Predictions of a model fitted to DFT for real and hypothetical materials:

| Formula | Space group | System | Method | Remark | Result |
|---|---|---|---|---|---|
| amorphous La59Sc41 oxide | - | - | ML-r2SCAN with HSE06's shift | a learned potential made the glass; this method failed a lab check | predicted Tauc optical gap 5.14 eV |
| trigonal Nd2O2Se(01-11)/orthorhombic ZrO2(110) heterostructure | - | - | ML-r2SCAN+rVV10 with HSE06 band edges | 4f levels left out | VBM of Nd2O2Se relative to ZrO2 2.08 eV |
| (V,Gd)Ox-inserted amorphous SiO2/HfO2 (inserted cations: 75% V, 25% Gd) | - | - | ML-DFT (r2SCAN) | a learned potential made the glass; this method failed a lab check; the HfO2 is largely crystalline | threshold voltage shift -0.240 V |
| BeP2 (beryllium diphosphide) | C2/c | Si replacing P | ML-r2SCAN with HSE06 band edges | further charges may be stable | E(0/+) - E_VBM 0.05 eV |
| Sn2Ni3La3Sb4 | P4/mmm | - | ML-DFT (r2SCAN) | - | ΔEf -0.78 eV/atom |
| amorphous 67.9SiO2-14.8P2O5-8.6La2O3-8.6MgO (mol%) | - | - | ML-r2SCAN+rVV10 | a learned potential made the glass | ΔE_form -2.95 eV/atom |
| cubic HfC(100) deposited on orthorhombic W2C(101) | - | - | ML-r2SCAN+rVV10 | this method failed a lab check | W_sep 3.83 J/m² |
| Ag8Co | I4/mmm | - | ML-DFT (r2SCAN) | - | bulk elastic modulus 107 GPa |
| ordered CdSi0.5Sn0.5Sb1.5P0.5(311) surface | Pbcn | - | an ML model of the study of adsorption in HSE06 (starting from r2SCAN's structures) | - | sulfur adsorption energy calculated with the HSE06 hybrid functional -0.55 eV |
| Gd4SrRa3F20(102) surface | P2_1 | from the bulk band edges | ML-hybrid DFT (HSE06) | - | ionisation energy 9.34 eV |
| WTa2O8 | Cm | vacancy on the Ta sublattice | ML-r2SCAN with HSE06 band edges | further charges may be stable | E(0/+) - E_VBM 1.04 eV |
| ML ZrNCl/TiTe2 | - | - | ML-r2SCAN+rVV10 with HSE06 band edges | this method failed a lab check | φBn 0.38 eV |
| ordered Cs0.5Na0.5HfPS5 | P2_1/c | at T = 300 K | ML-r2SCAN+rVV10 | - | isotope-pure lattice thermal conductivity (LTC) 0.57 W m⁻¹ K⁻¹ |
| amorphous La0.93Si0.07O1.274N0.174 | - | - | ML-r2SCAN with HSE06's shift | a learned potential made the glass; this method failed a lab check | predicted Tauc optical gap 3.40 eV |
| Ga3IrV12(001) surface | Pmmm | - | ML-BEEF-vdW, on RPBE's structures | - | adsorption energy ΔE_ads of OH calculated with the BEEF-vdW functional -1.86 eV |
| AgNbO3/SrZr0.25Sn0.75O3 heterostructure on a (001) KTa0.75Nb0.25O3 substrate | - | - | an ML model of a dielectric-dependent hybrid + SOC | this method failed a lab check | VBM of AgNbO3 relative to SrZr0.25Sn0.75O3 1.41 eV |
| Rb2ZnSe2 | Ibam | - | ML-r2SCAN+rVV10 | - | rigidity modulus 9.6 GPa |
| Ti18K6C4SO8(111) surface | Fmm2 | - | ML-DFT (r2SCAN) | - | work function φ 2.64 eV |
| trigonal Hf2N2S(0001)/orthorhombic PtGeSe(010) heterostructure | - | - | ML-r2SCAN+rVV10 with HSE06 band edges | - | VBM of Hf2N2S relative to PtGeSe -0.32 eV |
| Bi2YP3O12 | Pm | - | ML-hybrid DFT (HSE06) | - | electronic part of the relative permittivity (εel) 3.35 |
| largely disordered TcZr/ZrO2 interface, with 4.5 interfacial O atoms per nm² | - | - | ML-DFT (r2SCAN) | a learned potential made the glass | ideal work of separation with unrelaxed surfaces 4.06 J/m² |
| PdB3 | P-1 | - | ML-DFT (r2SCAN) | - | predicted band gap Eg 0.00 eV |
| CdCO2 | R-3m | - | ML-DFT (r2SCAN) | - | clamped-ion permittivity ε∞ computed with the r2SCAN functional 3.49 |
| Fm-3m Ag(111) on Fm-3m BaTe(100) | - | - | ML-r2SCAN+rVV10 | this method failed a lab check | W_sep 0.80 J/m² |